Learned estimates of DFT results for possibly hypothetical materials:

Compound & Method & Remark & Result \\
\hline
melt-quenched amorphous Mg0.43Ti0.3Ga0.27O1.44 & ML-r²SCAN & a learned potential made the glass & predicted gap with tail states 3.30 eV \\
melt-quenched amorphous S0.33Ge0.28Se0.2As0.19 & ML-r2SCAN+D3 & a learned potential made the glass & predicted gap without tail states 1.75 eV \\
melt-quenched amorphous Se0.43As0.31Sb0.26 & ML-HSE & a learned potential made the glass & predicted gap without tail states 1.75 eV \\
melt-quenched amorphous Al0.6Ge0.4O1.7 & ML-r²SCAN & a learned potential made the glass & predicted gap with tail states 3.74 eV \\
melt-quenched amorphous Se0.51S0.36Ge0.13 & ML-HSE & a learned potential made the glass & predicted gap without tail states 2.63 eV \\
amorphous Ge27Si9Se33Te31 & ML-r2SCAN+D3 & a learned potential made the glass & predicted gap without tail states 1.25 eV \\
amorphous As77Y23 oxynitride with 23% N & ML-r²SCAN & a learned potential made the glass & predicted gap with tail states 2.80 eV \\
melt-quenched amorphous As0.51Sb0.25Ge0.24 & ML-HSE & a learned potential made the glass & predicted gap without tail states 1.44 eV \\